At the ML-r²SCAN+rVV10 level, GaSe(0001) (P63/mmc) deposited on monoclinic SrNb2O6(010) (remark: this method failed a lab check) shows an ideal work of separation of 0.31 J/m2.
At the ML-r2SCAN level, orthorhombic Ti4VRu3 [Pmmm, #47] shows a heat of formation of -0.63 eV/atom.
According to ML-r2SCAN, melt-quenched amorphous cobalt-nitrogen (85 at.% Co and 15 at.% N) (remark: a learned potential made the glass) has an E_form of 0.15 eV/atom.
At the ML-PBEsol level, the tetragonal MgNi5P(210) surface [P4/mmm, #123] shows an E_surf of 2.05 J/m2.